ML-r²SCAN gives a dilute Si solute in Al [Fm-3m] a heat of solution from its element of 0.66 eV.
ML-r²SCAN predicts that dilute-limit Mg incorporation in fcc Ga has a heat of solution from its element of -0.09 eV.